Read every value below as a machine-learned estimate of what the stated method would give, not as a calculation or measurement. Some random noise has been added.

Evaluating the interface segregation energy (referenced to the dopant inside the semiconductor, negative if the best interface site attracts it) for the amorphous Al0.8Y0.2O1.5/Ge(001) interface with a single O interstitial (remark: an idealized interface; a learned potential made the glass) with ML-r2SCAN gives -0.3 eV.
For reference, the ML-r2SCAN segregation energy (energy change on moving the dopant from inside the semiconductor to its most stable interface site) for interstitial vanadium at the Ga/Si(111) interface (remark: an idealized interface) is -2.0 eV.
Modelling the Sc_i defect at the interface that SiGe(110) forms with PdBi2 (remark: an idealized interface) with ML-r2SCAN, one finds that the bulk-to-interface segregation energy is -2.9 eV.
Q: What is the ML-r2SCAN solute segregation energy (energy with the dopant at its preferred interface site less that with it in the semiconductor) for Ta2Si on Si(001) with a single Hf interstitial at the interface (remark: an idealized interface)? A: -2.69 eV.
